formula	symmetry	system	method	remark	ε(+/0) − Ev [eV]
tetragonal Sr3B2O6	I4/mmm, tetragonal	O vacancy	ML-r2SCAN with HSE06 band edges	further charges may be stable	3.2
orthorhombic RbBaFe3O6 (rubidium barium iron oxide)	C2221, orthorhombic	O vacancy	ML-r2SCAN with HSE06 band edges	further charges may be stable	2.2
monoclinic BS2	P21/c, monoclinic	Sb-on-S substitution	ML-r2SCAN+rVV10 with HSE06 band edges	further charges may be stable	0.8
tetragonal B4As3P	I-42m, tetragonal	As self-interstitial	ML-HSE06	further charges may be stable	0.6